Estimated by a model fitted to DFT

crystal & functional & remark & work of interfacial separation [J/m²] \\
\hline
Fd-3m Si(111) on F-43m InSb(100) & ML-estimated r2SCAN+rVV10 & - & 1.83 \\
AlSb(100) (F-43m) with a LaCd(100) (Pm-3m) overlayer & ML-estimated r2SCAN+rVV10 & this method failed a lab check: work of separation & 2.14 \\
Pnma NiGe(001) on Pnnm Pd2B(110) & ML-estimated r2SCAN+rVV10 & - & 2.4 \\
Cmcm HfGe2(010) on P-3m1 ZrS2(0001) & ML-estimated r2SCAN+rVV10 & this method failed a lab check: work of separation & 1.19 \\
CdTe(110) (F-43m) with a NbRu(111) (P4/mmm) overlayer & ML-estimated r2SCAN+rVV10 & this method failed a lab check: work of separation & 2.03 \\
BaWO4(001) (I4_1/a) with a ScAl3(100) (Pm-3m) overlayer & ML-estimated r2SCAN+rVV10 & this method failed a lab check: work of separation & 1.06 \\
Fm-3m Rb2S(110) on I-42d CuInS2(110) & ML-estimated r2SCAN+rVV10 & - & 0.88 \\
P63/mmc Mg(0001) on R32 Ni3S2(10-11) & ML-estimated r2SCAN+rVV10 & - & 1.58 \\